Estimated by a model fitted to DFT

Q: What does ML-r2SCAN+rVV10 give for copper germanide (100) deposited on SrAgP(0001) (remark: this method failed a lab check: work of separation)?
A: The ideal work of separation is 1.06 J m⁻².

Task: estimate the ML-r2SCAN+rVV10 result for tin(101) deposited on BaPdS2(010) (remark: this method failed a lab check: work of separation).
Answer: ideal work of separation 0.76 J m⁻²

Task: estimate the ML-r2SCAN+rVV10 result for ScRh3(100) deposited on lead selenide (100) (remark: this method failed a lab check: work of separation).
Answer: ideal work of separation 2.34 J m⁻²

Task: estimate the ML-r2SCAN+rVV10 result for GST(0001) deposited on cubic carbon(111).
Answer: ideal work of separation 1.5 J m⁻²